formula; space group; system; theory; remark; result
film of hexagonal ThNi2(0001) on hexagonal WB2(0001); -; -; ML-r²SCAN+rVV10; this method failed a lab check; work of separation per unit area 5.33 J m⁻²
Ga4MgLi2Se8; #81; -; ML-r²SCAN+rVV10; -; estimated band-gap energy 2.52 eV
BiSr2GeS5; #8; -; ML-r2SCAN meta-GGA; -; ΔHf -1.29 eV atom⁻¹
Pd; Fm-3m; dilute Sc solute; ML-r2SCAN meta-GGA; -; enthalpy of solution from the pure element -3.69 eV
RaLiN; #198; N-site Te; ML-HSE06 hybrid DFT; further charges may be stable; E(+/0) - E_VBM 1.75 eV
Ga7K5Fr14H3F37; #115; -; ML-HSE06 hybrid DFT; -; estimated band-gap energy 6.13 eV
ScH2 contact to Si(001); -; -; ML-r²SCAN with HSE06 band edges; this method failed a lab check; n-SBH 0.12 eV
Ta2AlC contact to 6H-SiC(0001); -; -; ML-r2SCAN meta-GGA; -; interfacial energy per unit area (γ_int) 0.57 J m⁻²
BaSrTa2O7; Immm; -; ML-HSE06 hybrid DFT; -; estimated band-gap energy 3.76 eV
junction between PbTiO3 and SrHfxSn1−xO3 (x = 0.25), coherently strained to (001)-oriented LaInO3; -; -; an ML model of a dielectric-dependent hybrid with spin–orbit coupling; this method failed a lab check; conduction-band edge of SrHf0.25Sn0.75O3 above that of PbTiO3 1.17 eV
Mg3SbP; #18; at a temperature of 300 K; ML-r²SCAN+rVV10; -; phonon thermal conductivity of the isotopically pure crystal 2.05 W/(m·K)
Tm2CuB4O10; P21/c; -; ML-r²SCAN+rVV10; without LO-TO splitting; highest optical phonon frequency at Γ 1141 cm-1
film of tetragonal NbAs(001) on orthorhombic LiB3O5(210); -; -; ML-r²SCAN+rVV10; this method failed a lab check; work of separation per unit area 1.32 J m⁻²
Cu2In3Sc6Pu3Ca2O28; #2; -; ML-r2SCAN meta-GGA; -; hole effective mass mh* 8.0 m_e
C; P63/mmc; dilute Sb solute; ML-r²SCAN+rVV10; -; enthalpy of solution from the pure element 7.29 eV
Cu2BiLaO2Se2; #99; Se-site N; ML-r²SCAN with HSE06 band edges; further charges may be stable; E(+/0) - E_VBM 0.25 eV
Bi11HfPd6; #8; -; ML-r2SCAN meta-GGA; -; modulus of rigidity (G) 18.3 GPa
NaBiTi2O6 (bismuth sodium titanate); #146; -; ML-r2SCAN meta-GGA; -; ΔHf -2.65 eV atom⁻¹
Cu2ZnSiTe4; Pmn21; at 300 K; ML-r2SCAN meta-GGA; -; phonon thermal conductivity of the isotopically pure crystal 7.6 W/(m·K)
trigonal SiO2(10-10)/monoclinic Al2Ge2O7(100) stack; -; -; ML-r²SCAN+rVV10 with HSE06 band edges; -; valence-band edge of SiO2 above that of Al2Ge2O7 -0.84 eV
BiICl4; #15; -; ML-r²SCAN+rVV10; -; CBM effective mass 2.24 m_e
P63/mmc Hf(10-10) on R-3 La4Ti3O12(0001); -; -; ML-r²SCAN+rVV10 with HSE06 band edges; this method failed a lab check; n-SBH 0.37 eV
HgMg2Ca3Te3S9; #2; -; ML-r2SCAN meta-GGA; -; CBM effective mass 0.41 m_e
TiN(001) on a K-terminated KMgF3(001) substrate; -; -; ML-r²SCAN+rVV10; this method failed a lab check; interface separation energy 0.31 J m⁻²